Estimated by a model fitted to DFT

polar orthorhombic HfO2, 1NN complex of As at a site normally held by O with a single Zr atom replacing Hf
functional: ML-HSE06
remark: shallow levels aren't counted
position of the +3/+1 level above the VBM: 2.12 eV

4H-SiC, Al_C-O_C complex
functional: ML-estimated HSE06
remark: shallow levels aren't counted
transition level for +1/0 relative to the VBM: 2.43 eV